Machine-learning estimates, not calculations

Task: estimate the ML-predicted DFT-HSE06 result for an Y-on-Be substitution complexed with a S-on-O substitution in α-beryllium oxide (remark: shallow levels aren't counted).
Answer: transition level below conduction band (-1/-3) 0.29 eV